Values estimated by a neural network for possibly hypothetical materials

Task: estimate the ML-r²SCAN+rVV10 result for TiAl3 (001) [I4/mmm] on a Ti5Te4 (110) [I4/m] substrate (remark: this method failed a lab check).
Answer: separation work 1.64 J/m²